Compound; Functional; Remark; Density [g/cm³]
a-Fe0.76B0.12Si0.06Zr0.06; ML-r²SCAN; a learned potential made the glass; 7.2
non-crystalline As0.52Te0.28Se0.2; ML-r2SCAN+rVV10; a learned potential made the glass; 5.0
non-crystalline tellurium-sulfur (90 at.% Te and 10 at.% S); ML-r2SCAN+rVV10; a learned potential made the glass; 5.5
non-crystalline Al0.72Na0.28O1.22; ML-r2SCAN+rVV10; a learned potential made the glass; 2.7
amorphous Hf46Na36B18 oxide; ML-r2SCAN+rVV10; a learned potential made the glass; 6.1
non-crystalline HfTiTeOx (Hf:Ti:Te = 54:27:19); ML-r2SCAN+rVV10; a learned potential made the glass; 7.1
non-crystalline Zr0.68Si0.22La0.1O1.95; ML-r2SCAN+rVV10; a learned potential made the glass; 4.9
amorphous Ti50Al24W26; ML-r²SCAN; a learned potential made the glass; 7.8
amorphous Ta55Y23Si22 oxide; ML-r2SCAN+rVV10; a learned potential made the glass; 6.2
amorphous Zr70Fe30; ML-r²SCAN; a learned potential made the glass; 6.8
non-crystalline S0.53Sb0.31Ge0.16; ML-r2SCAN+rVV10; a learned potential made the glass; 4.0
amorphous Si65Al22P13 oxide; ML-r2SCAN+rVV10; a learned potential made the glass; 2.3
germanium-arsenic-tellurium-selenium glass (12 at.% Ge, 15 at.% As, 14 at.% Te and 59 at.% Se); ML-r2SCAN+rVV10; a learned potential made the glass; 4.5
amorphous In50Mg25Ga17Ta8 oxide; ML-r2SCAN+rVV10; a learned potential made the glass; 6.1
amorphous Si13Ge10Se70S7; ML-r2SCAN+rVV10; a learned potential made the glass; 3.7
amorphous Ta63Si21Bi16 oxide; ML-r2SCAN+rVV10; a learned potential made the glass; 6.7
non-crystalline silicon niobium boron oxynitride (Si0.53Nb0.34B0.13O1.804N0.2); ML-r2SCAN+rVV10; a learned potential made the glass; 3.0
a-Fe0.59Co0.32B0.09; ML-r²SCAN; a learned potential made the glass; 7.9
non-crystalline Se0.62Zr0.24Te0.14; ML-r2SCAN+rVV10; a learned potential made the glass; 5.0
non-crystalline Ta0.49Ti0.31Nb0.2O2.34; ML-r2SCAN+rVV10; a learned potential made the glass; 6.0
non-crystalline Si0.63Nb0.24B0.13; ML-r²SCAN; a learned potential made the glass; 5.1
amorphous Ge9As77Se14; ML-r2SCAN+rVV10; a learned potential made the glass; 4.7
amorphous Ge28Sb7Se65; ML-r2SCAN+rVV10; a learned potential made the glass; 4.3
amorphous S9Te91; ML-r2SCAN+rVV10; a learned potential made the glass; 5.6